| Crystal | Symmetry | Functional | Effective mass of electrons [mₑ] |
|---|---|---|---|
| Cs2Zr5Bi2O14 | R-3m | ML-r2SCAN+rVV10 | 1.26 |
| Hg₂ZnO₃ | P2₁/c, no. 14 | ML-HSE06 with spin-orbit coupling where it matters, over all directions | 0.44 |